# Estimates from a network trained on simulations for materials that may not exist (not first-principles results)

Within ML-r2SCAN, Zr$_3$Ni$_2$Mg (P4/mmm, no. 123) is found to have a plasma frequency of 3.43 eV.
Mg₂CdWO₆ (R3, No. 146) was studied in ML-r2SCAN, where its electronic permittivity equals 4.29.
A (105)-oriented surface of Ga$_9$Zn (P4/mmm, no. 123) was studied in ML-r2SCAN, where its work function equals 4.21 eV.
Within ML-r²SCAN+rVV10, the single-layer SnS$_2$/Al(111) interface is found to have a unrelaxed work of separation of 6.66 J/m².
Sr$_4$CdO$_5$ (Cmc2$_1$, no. 36) was studied in ML-HSE06, where its predicted band gap equals 3.27 eV.
Within ML-r2SCAN, Ca4AlRu (C2/c) is found to have a predicted band gap of 0.00 eV.
Within ML-r²SCAN+U, SrGa$_2$O(PO$_4$)$_2$ (R$\bar{3}$m, no. 166) is found to have a mean electron effective mass of 0.45 electron masses.
Within ML-HSE06, C$_{12}$H$_{12}$Cl$_4$CuN$_2$ (P$\bar{1}$, no. 2) is found to have a predicted band gap of 3.01 eV.
Within ML-r²SCAN with HSE06 band edges, TiNi$_2$Ga/InP(110) (remark: this method failed a lab check) is found to have an electron barrier of 0.18 eV.
A $\mathrm{C_{O}}$ center in YTaO$_4$ (C2/c, no. 15) was studied in ML-HSE06 (remark: further charges may be stable), where its transition level above valence band (0/-1) equals 3.15 eV.
Within ML-r2SCAN, Sc$_8$Co$_3$Cu$_9$Ag$_4$ (I4/mcm, no. 140) is found to have a plasma frequency of 2.39 eV.
Within ML-r2SCAN, a (11$\bar{1}$)-oriented surface of Ti$_8$C$_2$N$_3$ (C2/m, no. 12) is found to have a work function of 3.42 eV.